Please note that all values here are machine-learned estimates of the indicated method's results, not actual calculations or measurements. Some random noise has been added.

Within surrogate HSE06, the association energy for neutral pair from neutral constituents (isolated defects minus complex) for In on Ge's site next to O on Si's site in zinc-blende SiGe (F-43m, an ordered alloy) comes to 2.3 eV.
With the surrogate HSE06 functional, the binding energy (positive if they attract) (between neutral defects) for the complex formed by gold on the germanium site and zirconium on the silicon site in zincblende GeSi (ordered alloy phase) works out to 1.3 eV.
The short answer is that the surrogate r²SCAN+rVV10 relaxed work of separation for the Bi(0001)/W-ended WC(0001) junction incorporating 1.3e15 O atoms per square centimetre (remark: this method has passed no lab check, and failed one on pairs that react) is 0.4 J m⁻².
The surrogate r²SCAN+rVV10 result for the impurity-modified work of separation of the Co(0001)-on-CaF₂(111) interface carrying a sheet density of 3.9e14 N atoms per cm² (remark: this method failed a lab check: a work of adhesion's change between two substrates) is 0.3 J m⁻².
The surrogate r2SCAN result for the relaxed separation work of the interface between Pb(001) and WSi₂(110) containing 7.8 F atoms per square nanometre (remark: not checked against measurements) is 0.44 J m⁻².
The surrogate r2SCAN number for the segregation energy per dopant atom of interstitial Zr at the interface of Y₃Si₅ on Ge(100) (remark: an idealized interface) is -1.2 eV.
At the surrogate r²SCAN+rVV10 level, the work of separation for Ir(111) bonded to Sr-ended SrHfO₃(010) with Cl impurities at 2.0e14 cm⁻² in between (remark: this method failed a lab check: a work of adhesion's change between two substrates) is 0.51 J m⁻².
